# Approximate values from a learned model for possibly hypothetical materials (not first-principles results)

[ML-DFT (r2SCAN)] (310) Ag1 Ni2 Sc5 surface [I4/mcm, No. 140]: adsorption energy of F by r2SCAN = -3.3 eV